According to ML-RPBE, the (001) surface of VLu4Mo3 (Pmmm) has a ΔE_ads(CH₃) at the RPBE level of 0.21 eV. According to ML-RPBE, the (100) surface of Ta14TiMn7InB15 (P1) has a RPBE adsorption energy of H of -0.91 eV. According to an ML model of the study of adsorption in HSE06 (starting from r²SCAN+rVV10's structures), the (11-20) surface of Er7Th7Ir23Pt3Rh4 (P3m1) has a HSE06 adsorption energy of O of -1.56 eV. At the ML-RPBE level, the (100) surface of NiAl2S3 (Cmc21) shows a RPBE adsorption energy of H of 0.54 eV. At the ML-DFT (r2SCAN) level, the orthorhombic LuAl₈V₃Cr₁₃Mo₆ (111) surface (Fdd2) shows a ΔE_O* (r2SCAN) of -2.49 eV. At the ML model of the study of adsorption in HSE06+D4 (starting from r²SCAN's structures) level, the monoclinic Sr₃Pd₄In₇ (001) surface (C2/m) shows an E_ads of OH (HSE06+D4) of -1.22 eV. According to ML-DFT (r2SCAN), the tetragonal ThAsSe (001) surface (P4/nmm) has a ΔE_F* (r2SCAN) of -1.50 eV. According to ML-RPBE, the monoclinic V₄NiB₄ (001) surface (C2/m) has a ΔE_ads(CO) at the RPBE level of -2.28 eV. At the ML-RPBE level, the cubic LiMgAg₃Sn₃ (100) surface (P4̄3m) shows a RPBE adsorption energy of O of -0.13 eV. According to ML-BEEF-vdW, on RPBE's structures, the (110) surface of DySn5Po6S (Cmce) has an E_ads(H) from BEEF-vdW of 0.15 eV. At the ML-DFT (r2SCAN) level, the (001) surface of ZrMoSe (P4/nmm) shows a ΔE_N* (r2SCAN) of 1.63 eV. According to ML-RPBE, the tetragonal Ti₃Nb₂Pd₂ (001) surface (I4/mmm) has a RPBE adsorption energy of H of -0.49 eV.